Compound; Symmetry; System; Method; Result
Na₃HS; P6₃/mmc; -; ML-r2SCAN; Tr(κL)/3 of the isotopically pure material at room temperature (BTE, r2SCAN functional) 2.09 W/m·K
C₆H₂₀N₂S₆; P2/c; -; ML-r2SCAN; Tr(κL)/3 of the isotopically pure material at room temperature (BTE, r2SCAN functional) 1.20 W/m·K
AlBeLa₃S₇; P6₃; at 300 K; ML-r2SCAN+rVV10; lattice thermal conductivity without isotope scattering 2.53 W/m·K
Ti₅Mg₃Ca₅N₁₂; R3; -; ML-r2SCAN; Tr(κL)/3 of the isotopically pure material at room temperature (BTE, r2SCAN functional) 4.1 W/m·K
Mg₄SeO₇; P6₃mc; temperature: 300; ML-r2SCAN; Tr(κL)/3 of the isotopically pure material at room temperature (BTE, r2SCAN functional) 12.2 W/m·K
Cd₃Ta₃Sc₂O₉F₉; R-3; at 300 K; ML-r2SCAN; lattice thermal conductivity without isotope scattering 2.71 W/m·K
Bi2MgTe4; R-3m; at 300 K; ML-r2SCAN+rVV10; lattice thermal conductivity without isotope scattering 1.52 W/m·K
NaH6CrO6F; R3; at 300 K; ML-r2SCAN+rVV10; lattice thermal conductivity without isotope scattering 1.66 W/m·K
SrMnB₂O₆; R-3; at 300 K; ML-r2SCAN+U; lattice thermal conductivity without isotope scattering 9.4 W/m·K
Ca23ZnSn4O32; Cmmm; at 300 K; ML-r2SCAN; lattice thermal conductivity without isotope scattering 5.8 W/m·K
Pd₃Ta₂Se₈; Pbam; at 300 K; ML-r2SCAN; lattice thermal conductivity without isotope scattering 8.0 W/m·K
Ba3Zn9Se4O8; P-1; at 300 K; ML-r2SCAN; lattice thermal conductivity without isotope scattering 1.59 W/m·K
Na8Cd8B8Se21S3; I-42m; -; ML-r2SCAN+rVV10; Tr(κL)/3 of the isotopically pure material at room temperature (BTE, r2SCAN functional) 0.51 W/m·K
MgSe; P6₄22; at 300 K; ML-r2SCAN+rVV10; lattice thermal conductivity without isotope scattering 5.4 W/m·K
TiCsPSe₅; P4₁; temperature: 300; ML-r2SCAN; Tr(κL)/3 of the isotopically pure material at room temperature (BTE, r2SCAN functional) 0.38 W/m·K
MnMgBaF₇; P2₁/c; at 300 K; ML-r2SCAN+U; lattice thermal conductivity without isotope scattering 1.44 W/m·K